# Learned estimates of DFT results for real and hypothetical materials

| Compound | Space group | Case | Theory | Remark | Result |
|---|---|---|---|---|---|
| a-Ta0.6Sc0.4O2.1/Si interface | - | - | ML-r2SCAN with hybrid band edges | a learned potential made the glass; this method failed a lab check | electron injection barrier 0.91 eV |
| tetragonal PdK2Si5S12 | P4/nbm | P_S center | an ML model of the study of a defect (r2SCAN, against HSE06's band edges, with one trapped carrier's self-interaction removed) | further charges may be stable | defect formation energy E_f (E_F at midgap, most favorable chemical potentials) 1.88 eV |
| Sc2ThN3 | P63/mmc | - | ML-r2SCAN | - | predicted bandgap energy 0.00 eV |
| (21-34) rhombohedral IrIn6O12 surface | R-3 | - | ML-r2SCAN | - | specific surface energy 1.21 J m-2 |
| monoclinic TaMg2N3 | C2/m | - | ML-r2SCAN+rVV10 | - | ΔE_f -1.40 eV atom⁻¹ |
| (010) monoclinic FeZnAs2O7 surface | P21/c | - | ML-r2SCAN | - | specific surface energy 0.60 J m-2 |
| (100) orthorhombic Rh5Mo3NiV3Se20 surface | Fmmm | - | ML-r2SCAN+D4 | - | specific surface energy 0.46 J m-2 |
| melanotekite (Fe2Pb2Si2O9) | - | - | ML-r2SCAN+U | - | K_0 83 GPa |